# Output of a DFT surrogate for possibly hypothetical materials

When BiZnReO₆ [P2₁2₁2, #18] is calculated with ML-DFT-r2SCAN, the electronic permittivity is 5.04. When SbS₂ [C2/m, #12] is calculated with ML-r²SCAN and r²SCAN+rVV10, the electronic permittivity is 11.0. When Sr₂TiSnO₆ [Fm-3m, #225] is calculated with ML-DFT-HSE06, the electronic permittivity is 4.22. We ran ML-HSE06, on the structure from r²SCAN on CsSc₃O₅ [Cmcm, #63] and found that its electronic permittivity in HSE06 is 3.60. We ran ML-DFT-r2SCAN on Cu₂BeSiTeS₃ [P-1, #2] and found that its electronic permittivity by r2SCAN is 7.48. When C3H12F3N [P2/c] is calculated with ML-r²SCAN and r²SCAN+rVV10, the electronic permittivity is 2.07. We ran ML-DFT-r2SCAN on Sc₂GaSbO₇ [Cm, #8] and found that its electronic permittivity is 4.04. We ran ML-DFT-r2SCAN on Y2Zn2TeS4 [Pm] and found that its electronic permittivity by r2SCAN is 6.26. When Ba2PbTiSe6 [Fm-3m] is calculated with ML-DFT-r2SCAN, the electronic permittivity is 16.2. When brownmillerite Sr₂Fe₂O₅ [Pbcm, #57] is calculated with ML-r²SCAN+U and HSE06, the electronic permittivity is 4.33. We ran ML-PBEsol+U on CaFe₂(P₂O₇)₂ [P-1, #2] and found that its electronic permittivity is 3.54. When AgFeSeO4 [Imma] is calculated with ML-DFT-HSE06, the electronic permittivity is 4.79. When SrCaTa₃NbGe₈O₂₈ [P1, #1] is calculated with ML-DFT-r2SCAN, the electronic permittivity by r2SCAN is 3.48. We ran ML-DFT-HSE06 on MgAs₂Se₄ [R-3m, #166] and found that its electronic permittivity is 15.4. We ran ML-DFT-r2SCAN on C₈H₉CuN₅O₃S [P-1, #2] and found that its electronic permittivity is 3.24. We ran ML-DFT-r2SCAN on LiAlS₂ [P3m1, #156] and found that its electronic permittivity by r2SCAN is 4.70. When Y2Ge2O7 [C2/m] is calculated with ML-DFT-r2SCAN, the electronic permittivity is 3.29. We ran ML-DFT-r2SCAN on BaMg2Si2O7 [Pnma] and found that its electronic permittivity is 2.68. We ran ML-DFT-r2SCAN on SrY₂O₄ [Cmcm, #63] and found that its electronic permittivity is 3.84. When YCrS₃ [C2/c, #15] is calculated with ML-DFT-HSE06, the electronic permittivity is 7.90. We ran ML-DFT-HSE06 on Se₁₄H₈F₂O₆U [P-1, #2] and found that its electronic permittivity is 4.27. We ran ML-DFT-r2SCAN on Ca5PtMo4O18 [C2] and found that its electronic permittivity by r2SCAN is 4.47. When Sr(P₃)O [P6₃/mmc, #194] is calculated with ML-DFT-HSE06, the electronic permittivity is 6.43. We ran ML-DFT-HSE06 on Na₉TiNiBi₃Sb [Pnn2, #34] and found that its electronic permittivity is 9.8. We ran ML-DFT-r2SCAN on BeGa2O4 [Fd-3m] and found that its electronic permittivity by r2SCAN is 3.62. When LiFePtO₄ [Imma, #74] is calculated with ML-HSE06, on the structure from r²SCAN+U, the electronic permittivity is 4.95. When TiV₈Mo₄Rh₃O₂₄ [I-42d, #122] is calculated with ML-r²SCAN+U and HSE06, the electronic permittivity is 7.40. We ran ML-DFT-HSE06 on Cu₂ZnGeS₄ [Cc, #9] and found that its electronic permittivity is 6.81. When Sr3Bi2Te2S4 [R-3m] is calculated with ML-DFT-HSE06, the electronic permittivity is 8.1. We ran ML-DFT-r2SCAN on YSbSi₂As₈Te₆ [P3, #143] and found that its electronic permittivity by r2SCAN is 9.9. We ran ML-DFT-r2SCAN on ZrRuSe [F-43m, #216] and found that its electronic permittivity by r2SCAN is 17.1. When Co₂GeO₄ [Imma, #74] is calculated with ML-DFT-HSE06, the electronic permittivity is 4.11.